# Values estimated by a neural network for possibly hypothetical materials

ML-r2SCAN+rVV10 with HSE06 band edges gives BP (111)A covered by TiSe (10-10), coincidence cell 3 (remark: this method failed a lab check) a hole barrier of 0.80 eV.